Estimates from a network trained on simulations for materials that may not exist (not first-principles results)

With ML-HSE, we obtain for the C_Sb defect in cubic ScNiSb [F-43m, #216] (remark: further charges may be stable) a (0/−) CTL above the VBM of 0.01 eV.
Calculations on the W_Ta defect in 6H-Ba4Ta2O9 [P63/m, #176] with ML-r²SCAN with HSE06 band edges (remark: further charges may be stable) yield a (0/−) CTL above the VBM of 4.58 eV.
With ML-r²SCAN+rVV10 with HSE06 band edges, we obtain for the Cl_Se defect in orthorhombic WMoSe4 [Cmm2, #35] (remark: further charges may be stable) a (0/−) CTL above the VBM of 1.44 eV.
Calculations on the S_F defect in tetragonal AuF [I41/amd, #141] with ML-r²SCAN+rVV10 with HSE06 band edges (remark: further charges may be stable) yield a (0/−) CTL above the VBM of 1.08 eV.
Calculations on the V_H defect in orthorhombic BaNH [Pnma, #62] with ML-HSE (remark: further charges may be stable) yield a (0/−) CTL above the VBM of 1.07 eV.
Calculations on N vacancy in SrAlGeN3 [P21] with ML-r²SCAN with HSE06 band edges (remark: further charges may be stable) yield a (0/−) CTL above the VBM of 3.37 eV.
With ML-r²SCAN with HSE06 band edges, we obtain for the Ca_Dy defect in orthorhombic BaDy2CuO5 [Pnma, #62] (remark: further charges may be stable; 4f levels left out) a (0/−) CTL above the VBM of 0.86 eV.
With ML-HSE, we obtain for the V_Te defect in orthorhombic MnTe [Pnma, #62] (remark: further charges may be stable) a (0/−) CTL above the VBM of 1.47 eV.
Calculations on the Li_Cd defect in cubic Cd3ZnS4 [P-43m, #215] with ML-r²SCAN with HSE06 band edges (remark: further charges may be stable) yield a (0/−) CTL above the VBM of 0.29 eV.
With ML-HSE, we obtain for N on O's site in Am2O3 [Ia-3] (remark: further charges may be stable) a (0/−) CTL above the VBM of 1.10 eV.
With ML-r²SCAN with HSE06 band edges, we obtain for the N_Se defect in orthorhombic CaGa2Se4 [Fddd, #70] (remark: further charges may be stable) a (0/−) CTL above the VBM of 0.61 eV.
With ML-HSE, we obtain for the N_Te defect in hexagonal BaGeTeO6 [P-6c2, #188] (remark: further charges may be stable) a (0/−) CTL above the VBM of 2.27 eV.
With ML-HSE, we obtain for the V_O defect in monoclinic Ta3NbRh4O16 [C2/c, #15] (remark: further charges may be stable) a (0/−) CTL above the VBM of 1.69 eV.
With ML-HSE, we obtain for the Li_Ca defect in orthorhombic CaYCuTeSe2 [Cmcm, #63] (remark: further charges may be stable) a (0/−) CTL above the VBM of 0.00 eV.
Calculations on the V_Sb defect in orthorhombic LiW2O5(SbO4) [P212121, #19] with ML-r²SCAN with HSE06 band edges (remark: further charges may be stable) yield a (0/−) CTL above the VBM of 1.66 eV.
Calculations on the Cs_Cd defect in hexagonal CsCdI3 [P63/mmc, #194] with ML-HSE (remark: further charges may be stable) yield a (0/−) CTL above the VBM of 0.55 eV.